Estimates for ideal, clean interfaces

| formula | method | remark | work of separation [J/m^2] |
|---|---|---|---|
| P21212 Pd7Se4(010) on Pnma NiGe(101) | ML-r²SCAN+rVV10 | - | 2.42 |
| P63/mmc Ru2B3(10-11) on P-3m1 Ta2C(10-10) | ML-r²SCAN+rVV10 | - | 6.09 |
| Cmcm CrB(111) on Ibam Ti6Ge5(110) | ML-r²SCAN+rVV10 | - | 3.89 |
| BaNbO3(110) on top of Ni3S2(21-31) | ML-r²SCAN+rVV10 | - | 1.42 |
| TbHg(110) on top of Ni2Ge(100) | ML-r²SCAN+rVV10 | - | 2.74 |
| hexagonal NbN(10-12) on top of BaBiO3(111) | ML-r²SCAN+rVV10 | this method failed a lab check: work of separation | 4.18 |
| rock salt-type HfC(110) covered by Au(111) | ML-r²SCAN+rVV10 | this method has passed no lab check, and failed one on pairs that react | 3.36 |
| Rh(100) on top of Rb2CaH4(001) | ML-r²SCAN+rVV10 | this method failed a lab check: work of separation | 1.15 |
| ThIr5(10-10) on top of TaO2(110) | ML-r²SCAN+rVV10 | - | 2.74 |
| GdScO3(001) on top of LaCrO3(001) | ML-r²SCAN+rVV10 | - | 3.29 |
| I4/mmm WSi2(101) on P6322 Ni3N(10-11) | ML-r²SCAN+rVV10 | - | 5.31 |
| Sr3SiO(100) on top of KZnF3(110) | ML-r²SCAN+rVV10 | - | 0.82 |